Machine-learning estimates, not calculations

Task: estimate the ML-predicted r2SCAN+rVV10 result for Imm2 Cu2GeTe3(010) on Fm-3m Ag(100).
Answer: work of separation (WoS) 0.99 J/m²

Task: estimate the ML-predicted r2SCAN+rVV10 result for a L12 ThRh$_{3}$(110)/perovskite Ti$_{3}$AlC(111) stack.
Answer: work of separation (WoS) 5.1 J/m²

Task: estimate the ML-predicted r2SCAN+rVV10 result for a rhombohedral InBO$_{3}$(10$\bar{1}$1)/monoclinic TaON(100) stack.
Answer: work of separation (WoS) 1.05 J/m²

Task: estimate the ML-predicted r2SCAN+rVV10 result for Os(0001) on MoSi2(101) (molybdenum disilicide structure) (remark: this method has passed no lab check, and failed one on pairs that react).
Answer: interfacial cleavage energy 4.75 J/m²

Q: What does ML-predicted r2SCAN+rVV10 give for Ga(010) on top of fluorite-structured PbF$_{2}$(110) (remark: this method failed a lab check: a work of adhesion's change between two substrates)?
A: The interfacial cleavage energy is 0.55 J/m².

Task: estimate the ML-predicted r2SCAN+rVV10 result for Pm-3m VRh3(110) on P4/mmm CuAu(110).
Answer: work of separation (WoS) 3.66 J/m²

Task: estimate the ML-predicted r2SCAN+rVV10 result for a tetragonal Mn$_{2}$Au(001)/chalcopyrite CaGeN$_{2}$(110) stack (remark: this method failed a lab check: work of separation).
Answer: work of separation (WoS) 2.25 J/m²

Task: estimate the ML-predicted r2SCAN+rVV10 result for a hexagonal Yb$_{3}$Si$_{5}$(10$\bar{1}$1)/rhombohedral SmSI(0001) stack (remark: this method failed a lab check: work of separation).
Answer: work of separation (WoS) 0.67 J/m²

Task: estimate the ML-predicted r2SCAN+rVV10 result for R-3m CuRhO2(01-12) on Fddd SrN6(001).
Answer: work of separation (WoS) 1.3 J/m²

Task: estimate the ML-predicted r2SCAN+rVV10 result for a tetragonal PaAs$_{2}$(001)/tetragonal InGaAs$_{2}$(112) [zincblende (110)] stack (remark: this method failed a lab check: work of separation).
Answer: work of separation (WoS) 0.73 J/m²

Q: What does ML-predicted r2SCAN+rVV10 give for a TaN(10$\bar{1}$1) (P$\bar{6}$2m)/monoclinic Mg$_{3}$P$_{2}$O$_{8}$(011) stack (remark: this method failed a lab check: work of separation)?
A: The work of separation (WoS) is 1.25 J/m².

Q: What does ML-predicted r2SCAN+rVV10 give for Ir(001) on N-ended MoN(11−20) (δ-MoN structure) (remark: this method has passed no lab check, and failed one on pairs that react)?
A: The interfacial cleavage energy is 2.75 J/m².

Q: What does ML-predicted r2SCAN+rVV10 give for Fm-3m ZrB12(110) on P42/mnm CrO2(100)?
A: The work of separation (WoS) is 3.07 J/m².

Q: What does ML-predicted r2SCAN+rVV10 give for a β-Mo$_{2}$N(100)/cubic Cs$_{2}$TeBr$_{6}$(111) stack (remark: this method failed a lab check: work of separation)?
A: The work of separation (WoS) is 0.88 J/m².

Task: estimate the ML-predicted r2SCAN+rVV10 result for an orthorhombic AlGaN$_{2}$(010) [wurtzite (10-10)]/cubic LiCl(100) stack.
Answer: work of separation (WoS) 0.78 J/m²

Q: What does ML-predicted r2SCAN+rVV10 give for NiAl(110) on top of TiAl-terminated antiperovskite-structured Ti$_{3}$AlC(001) (remark: this method has passed no lab check, and failed one on pairs that react)?
A: The interfacial cleavage energy is 3.03 J/m².

Task: estimate the ML-predicted r2SCAN+rVV10 result for a cubic YZn(100)/cubic HfN(100) stack.
Answer: work of separation (WoS) 2.18 J/m²

Task: estimate the ML-predicted r2SCAN+rVV10 result for P21/m Ta2Se3(10-1) on F-43m BP(100) (remark: this method failed a lab check: work of separation).
Answer: work of separation (WoS) 0.85 J/m²

Q: What does ML-predicted r2SCAN+rVV10 give for an orthorhombic CaBr$_{2}$(010)/rhombohedral AgInO$_{2}$(01$\bar{1}$2) stack?
A: The work of separation (WoS) is 0.87 J/m².

Q: What does ML-predicted r2SCAN+rVV10 give for Pnma Nb2C(100) on R-3m PtTe(0001)?
A: The work of separation (WoS) is 2.02 J/m².

Task: estimate the ML-predicted r2SCAN+rVV10 result for a cubic CoSi$_{2}$(110)/hexagonal Nb$_{3}$S$_{4}$(10$\bar{1}$0) stack.
Answer: work of separation (WoS) 1.89 J/m²

Q: What does ML-predicted r2SCAN+rVV10 give for Pnma NiSi(111) on P63/mmc TaS2(0001)?
A: The work of separation (WoS) is 1.7 J/m².

Q: What does ML-predicted r2SCAN+rVV10 give for Au(001) on top of rock salt-structured ZrC(110) (remark: this method has passed no lab check, and failed one on pairs that react)?
A: The interfacial cleavage energy is 3.03 J/m².

Task: estimate the ML-predicted r2SCAN+rVV10 result for a cubic Ca(100)/cubic NbRuSb(100) stack (remark: this method failed a lab check: work of separation).
Answer: work of separation (WoS) 1.98 J/m²

Task: estimate the ML-predicted r2SCAN+rVV10 result for a cubic GaP(110)/tetragonal Ba$_{4}$Sb$_{2}$O(001) stack.
Answer: work of separation (WoS) 0.58 J/m²

Task: estimate the ML-predicted r2SCAN+rVV10 result for a tetragonal Sn(100)/tetragonal TaO$_{2}$(101) stack.
Answer: work of separation (WoS) 1.07 J/m²

Q: What does ML-predicted r2SCAN+rVV10 give for a hexagonal LaGa$_{2}$(0001)/grossite CaAl$_{4}$O$_{7}$(110) stack (remark: this method failed a lab check: work of separation)?
A: The work of separation (WoS) is 1.91 J/m².

Task: estimate the ML-predicted r2SCAN+rVV10 result for P4/mmm Ba2Nb5O9(001) on Fm-3m PbTe(100) (remark: this method failed a lab check: work of separation).
Answer: work of separation (WoS) 0.79 J/m²

Task: estimate the ML-predicted r2SCAN+rVV10 result for a tetragonal Sn(100)/orthorhombic Ca$_{3}$VN$_{3}$(001) stack (remark: this method failed a lab check: work of separation).
Answer: work of separation (WoS) 1.24 J/m²

Task: estimate the ML-predicted r2SCAN+rVV10 result for a cubic SrTl(110)/orthorhombic SrZrO$_{3}$(010) stack (remark: this method failed a lab check: work of separation).
Answer: work of separation (WoS) 1.13 J/m²

Task: estimate the ML-predicted r2SCAN+rVV10 result for a rhombohedral InF$_{3}$(10$\bar{1}$4)/monoclinic Zn$_{2}$V$_{2}$O$_{7}$(110) stack.
Answer: work of separation (WoS) 1.25 J/m²

Q: What does ML-predicted r2SCAN+rVV10 give for Ir(111) on ScB2(10−11) (aluminium diboride structure) (remark: this method has passed no lab check, and failed one on pairs that react)?
A: The interfacial cleavage energy is 4.22 J/m².